# A fitted model's guesses for possibly hypothetical materials (not simulated directly)

compound & theory & remark & effective metal work function [eV] \\
\hline
a-Al$_{2}$O$_{3}$ with a largely disordered TaRu overlayer, with 4.5 O/nm² at the interface & ML-r²SCAN & a learned potential made the glass; this method failed a lab check & 4.49 \\
a-Al$_{2}$O$_{3}$ with a crystalline Os$_{3}$Ru overlayer & ML-r²SCAN & a learned potential made the glass; this method failed a lab check & 4.93 \\